Machine-learning estimates for known or invented materials.

- Ca2SeS2 in Cc: ML-r2SCAN and r2SCAN+rVV10 high-frequency dielectric constant 5.7
- KCs2AsO4 in I-42m: ML-r2SCAN clamped-ion permittivity ε_∞ computed with the r2SCAN functional 2.7
- Ni3GeO5 in P-1: ML-r2SCAN+U and HSE06 high-frequency dielectric constant 4.2
- NaVIn2Se6 in P1: ML-HSE06 high-frequency dielectric constant 6.8
- Sr5H9N2O8Y in C2221: ML-r2SCAN and r2SCAN+rVV10 high-frequency dielectric constant 3.1
- CsPb(HF2)3 in R-3: ML-r2SCANh high-frequency dielectric constant 2.2
- Ag2ZnNiF6 in P21/c: ML-HSE06 high-frequency dielectric constant 2.7
- LiTiSnAs3S12 in R-3c: ML-r2SCAN high-frequency dielectric constant 6.3
- Na2InAlGe4 in Cc: ML-r2SCAN high-frequency dielectric constant 17
- NaSn(NH2)3 in P21/c: ML-r2SCAN and r2SCAN+rVV10 high-frequency dielectric constant 3.1
- lanthanum scandate in I4122: ML-HSE06 high-frequency dielectric constant 4.0
- Ta2Mn9Bi6MoO33 in P-1: ML-HSE06 high-frequency dielectric constant 6.6
- CsRbHfO3 in Pnma: ML-r2SCAN high-frequency dielectric constant 3.2
- Ba2Ca2Br6O in P63mc: ML-HSE06 high-frequency dielectric constant 3.3
- Be3Al2In4Si3N12 in P21: ML-r2SCAN clamped-ion permittivity ε_∞ computed with the r2SCAN functional 5.1
- zinc germanate in Pbca: ML-HSE06 high-frequency dielectric constant 3.4
- VIn15Sb8P8 in C2: ML-r2SCAN clamped-ion permittivity ε_∞ computed with the r2SCAN functional 14
- Cs2Rb3Cu2Sb2S10 in C2/m: ML-HSE06 high-frequency dielectric constant 4.5
- AgGeO(AsO4) in C2/c: ML-r2SCAN high-frequency dielectric constant 4.0
- calcium copper selenite in Pc: ML-HSE06 high-frequency dielectric constant 3.3
- Ca6HfO8 in Fm-3m: ML-r2SCAN high-frequency dielectric constant 3.4
- Cs6Mg3In2Te3Se6 in P-421m: ML-HSE06 high-frequency dielectric constant 4.5
- KZrF6·4H2O in P21/c: ML-r2SCAN+rVV10 and HSE06 high-frequency dielectric constant 2.0
- BaSrZnP2 in Cmc21: ML-HSE06 high-frequency dielectric constant 8
- Sc2Al2Si11C11O6 in P3m1: ML-r2SCAN clamped-ion permittivity ε_∞ computed with the r2SCAN functional 5.8
- Fe2Si3Ag6P12 in P-1: ML-HSE06 high-frequency dielectric constant 15
- CeCuS2 in P1: ML-r2SCAN and r2SCAN+rVV10 high-frequency dielectric constant 9
- NaGaGe in P43212: ML-r2SCAN high-frequency dielectric constant 24
- Mg2Mn(OH)6 in P21/c: ML-r2SCAN+U and HSE06 high-frequency dielectric constant 2.6
- Sr5Bi2O2 in Pbam: ML-r2SCAN clamped-ion permittivity ε_∞ computed with the r2SCAN functional 7.5
- Mg2Si2Sb3P in C2: ML-r2SCAN high-frequency dielectric constant 10
- Sn3WO6 in C2/c: ML-HSE06 high-frequency dielectric constant 5.3